Machine-learning estimates, not calculations

| crystal | functional | remark | result |
|---|---|---|---|
| Fm-3m ZrO2(111) on Pm-3m BaZrO3(100) | ML-r2SCAN+rVV10 | - | interface separation energy 1.61 J m-2 |
| film of I-43d Y2C3 (100) on P6/mmm NbAu2 (11-20) | ML-r2SCAN+rVV10 | - | interface separation energy 2.72 J m-2 |
| film of Fm-3m Rb2PtCl6 (111) on P63/mmc InSe (0001) | ML-r2SCAN+rVV10 | - | interface separation energy 0.23 J m-2 |
| film of I4/m CsAgO (101) on Pnma SrCO3 (001) | ML-r2SCAN+rVV10 | - | interface separation energy 0.59 J m-2 |
| film of P4/mbm Nb3Si2 (110) on I41/amd CaCrO4 (101) | ML-r2SCAN+rVV10 | this method failed a lab check: work of separation | interface separation energy 2.83 J m-2 |
| film of P-62m Yb3Si5 (10-11) on P63mc CdS (11-20) | ML-r2SCAN+rVV10 | this method failed a lab check: work of separation | interface separation energy 1.34 J m-2 |
| Pm-3m TaIr3(100) on Pm-3m CoGa(110) | ML-r2SCAN+rVV10 | - | interface separation energy 4.65 J m-2 |
| film of I4/m Ti4O5 (101) on P-3m1 ZrTe2 (0001) | ML-r2SCAN+rVV10 | - | interface separation energy 1.63 J m-2 |
| Pt3Sn(111) on Y2Si2O7(111) (thortveitite structure) | ML-r2SCAN+rVV10 | this method failed a lab check: a work of adhesion's change between two substrates | work of interfacial separation per unit area 0.86 J m-2 |
| Pnma PtGe(101) on P63/mmc LaSeF(10-12) | ML-r2SCAN+rVV10 | this method failed a lab check: work of separation | interface separation energy 1.16 J m-2 |
| Pnnm CuSe2(010) on Fm-3m K2S(110) | ML-r2SCAN+rVV10 | this method failed a lab check: work of separation | interface separation energy 0.61 J m-2 |
| Fm-3m Al(100) on P63mc CdBr2(0001) | ML-r2SCAN+rVV10 | this method failed a lab check: work of separation | interface separation energy 0.22 J m-2 |